Estimated by a model fitted to DFT

estimated HSE predicts that the (V_O–C_i) defect complex in α-quartz SiO2 (P3221, #154) has a binding energy (positive if they attract) (Fermi level at the valence band's top) of -2.29 eV.

surrogate HSE gives Ti on B's site next to interstitial C in BN (F-43m) a binding energy (positive if they attract) (between neutral defects) of 2.2 eV.

ML-HSE predicts that Al on Hf's site next to a vacancy of Hf in monoclinic HfO2 (P21/c) has a binding energy (positive if they attract) (Al_Hf(-1) + v_Hf(-2) → Al_Hf–v_Hf(-3)) of 0.76 eV.

surrogate HSE gives the (Pd_Si–Na_i) defect complex in diamond cubic Si a binding energy (positive if they attract) (Pd_Si(0) + Na_i(+1) → Pd_Si–Na_i(+1)) of 0.24 eV.

estimated HSE predicts that the (Cd_La–Hf_La) defect complex in hexagonal La2O3 (P-3m1, #164) has a binding energy (positive if they attract) (Cd_La(-3) + Hf_La(-1) → Cd_La–Hf_La(-4)) of 0.2 eV.

estimated HSE predicts that the (In_Ge–Na_i) defect complex in diamond-cubic Ge has a binding energy (positive if they attract) (between neutral defects) of 1.17 eV.

estimated HSE gives Nb on Ga's site next to a vacancy of Ga in wurtzite GaN (P63mc) a binding energy (positive if they attract) (Nb_Ga(+2) + v_Ga(-2) → Nb_Ga–v_Ga(0)) of 2.82 eV.

ML-HSE predicts that F on As's site next to S on As's site in zinc-blende GaAs (F-43m) has a binding energy (positive if they attract) (F_As(-2) + S_As(+1) → F_As–S_As(-1)) of 1.06 eV.

surrogate HSE gives F on O's site next to interstitial Be in monoclinic ZrO2 (P21/c) a binding energy (positive if they attract) (F_O(+1) + Be_i(0) → F_O–Be_i(+1)) of 0.12 eV.

ML-HSE predicts that Ca on Al's site next to interstitial Co in wurtzite AlN (P63mc) has a binding energy (positive if they attract) (Fermi level at mid-gap) of 0.89 eV.

ML-predicted HSE predicts that the (Al_In–Mn_i) defect complex in c-In2O3 has a binding energy (positive if they attract) (Fermi level at mid-gap) of 0.66 eV.

surrogate HSE predicts that the (C_Cu–Y_Cu) defect complex in cuprite (Cu2O) has a binding energy (positive if they attract) (C_Cu(0) + Y_Cu(+1) → C_Cu–Y_Cu(+1)) of 1.38 eV.